Throughout this document, values are a machine-learned model's estimates of what the named functional would produce, not calculations or measurements. Some random noise has been added.

The relaxed separation energy per unit area that surrogate r²SCAN+rVV10 assigns to Al(111) on LaB6(111) with an amount of S equivalent to 0.85 ML trapped beneath the film (remark: this method has passed no lab check, and failed one on pairs that react) is 1.3 J m⁻².
With the surrogate r²SCAN+rVV10 functional, the interfacial work of separation (both surfaces relaxed, impurity retained by the one that binds it more strongly) for AlF3(10-10) coated with Rh(001), with F at a dose of 1.0e15 cm^-2 at the boundary (remark: this method failed a lab check: a work of adhesion's change between two substrates) works out to 0.12 J m⁻².
Modelling Mo(110) on W2C(111) with 8.2 atoms/nm² of S between them (remark: this method has passed no lab check, and failed one on pairs that react) with surrogate r²SCAN+rVV10, one finds that the interfacial work of separation (both surfaces relaxed, impurity retained by the one that binds it more strongly) is 1.8 J m⁻².
With the surrogate DFT-r2SCAN functional, the work of separation after relaxation for Al-terminated AlB2(0001) coated with Al(001), with Ti at 6.4 atoms per nm² at the boundary (remark: not checked against measurements) works out to about 2.8 J m⁻².
We consider the interface between TiAl(101) and AlF3(01-12) containing a sheet density of 2.8e14 Cl atoms per cm² (remark: this method failed a lab check: a work of adhesion's change between two substrates), for which the surrogate r²SCAN+rVV10 work of adhesion (energy per area to part the interface into relaxed surfaces, leaving the impurity where the energy is lower) is 0.5 J m⁻².
